Surrogate-model predictions

Compound; Theory; Remark; Work of separation [J/m²]
Ni(001) on VSi2(11−21) (C40 structure); ML-estimated r²SCAN+rVV10; this method has passed no lab check, and failed one on pairs that react; 4.55
IrO₂(100) [P4₂/mnm] on top of RuAl₂(111) [Fddd]; ML-estimated r²SCAN+rVV10; this method failed a lab check: work of separation; 3.58
Ba(110)/YOF(0001) (rhombohedral oxyfluoride type); ML-estimated r²SCAN+rVV10; this method failed a lab check: a work of adhesion's change between two substrates; 0.53
YGe₃(001) [Cmcm] on top of LaPd₃(111) [Pm3̄m]; ML-estimated r²SCAN+rVV10; -; 2.2